Throughout this document, values are a machine-learned model's estimates of what the named functional would produce, not calculations or measurements. Some random noise has been added.

Based on ML-r2SCAN+rVV10, the impurity-modified work of separation for the Cu3Au (111)/Al-terminated Ti2AlN (0001) (211 MAX structure) interface after the addition of O at an areal density of 5.0 nm^-2 (remark: this method has passed no lab check, and failed one on pairs that react) is estimated at 2.5 J m-2.
What does ML-r2SCAN+rVV10 give for the relaxed work of separation (cost per unit area of detaching the film, with the impurity on the more favourable face) of the Rh (111)/Sr-terminated SrHfO3 (101) (orthorhombic perovskite structure) boundary decorated with a sheet density of 5.3e14 B atoms per cm² (remark: this method failed a lab check: a work of adhesion's change between two substrates)? about 2.7 J m-2.
The work of separation after relaxation for Au (001) on VC (001) (rock salt structure) with O at a dose of 4.2e14 cm^-2 trapped beneath the film (remark: this method has passed no lab check, and failed one on pairs that react), according to ML-r2SCAN+rVV10, is 0.8 J m-2.
What does ML-r2SCAN give for the relaxed interfacial work of separation of HfO2 (101) (tetragonal zirconia structure) covered first with an amount of C equivalent to 0.56 ML and then with Ta (110) (remark: not checked against measurements)? about 0.9 J m-2.
Going by ML-r2SCAN, the relaxed separation work (lower of the values for leaving the impurity on the film or on the substrate) for Ca (001)/ReB2 (11-20) (rhenium diboride structure) with 1.25 ML of F between film and substrate (remark: not checked against measurements) should be 2.5 J m-2.
For the Tl (0001)/TiC (001) (rock salt structure) boundary decorated with a sheet density of 7.4e14 N atoms per cm² (remark: this method has passed no lab check, and failed one on pairs that react), the ML-r2SCAN+rVV10 work of adhesion (energy per area to part the interface into relaxed surfaces, leaving the impurity where the energy is lower) is 0.9 J m-2.
Modelling LaOCl (001) (matlockite structure) covered first with S at an areal density of 3.6 nm^-2 and then with Mo (110) (remark: not checked against measurements) with ML-r2SCAN, one finds that the relaxed separation work is 0.1 J m-2.
According to ML-r2SCAN, the relaxed separation work for the Au (111)-on-BaWO4 (001) (scheelite structure) interface carrying 0.85 ML of F (remark: not checked against measurements) equals 0.2 J m-2.
The ML-r2SCAN functional places the interfacial work of separation (both surfaces relaxed, impurity retained by the one that binds it more strongly) for the Ni (001)/Ga2O3 (010) (β-gallia structure) interface after the addition of N at 3/4 monolayer coverage (remark: not checked against measurements) at about 0.12 J m-2.
Result for the interface between Cu (001) and N-terminated TaN (0001) (tungsten carbide structure) containing an amount of O equivalent to 2/3 ML (remark: not checked against measurements), ML-r2SCAN level, film-substrate work of separation (including relaxation, with the impurity remaining on the surface where it is more stable): about 0.3 J m-2.
